# Machine-learning estimates for materials that may not exist

When a Re(0001) contact to single-layer GeS is calculated with ML-r²SCAN+rVV10, the ideal work of separation (unrelaxed) is 2.7 J m-2. We ran ML-r²SCAN+rVV10 on monolayer ZrSe2 on In(001) and found that its ideal work of separation (unrelaxed) is 0.5 J m-2.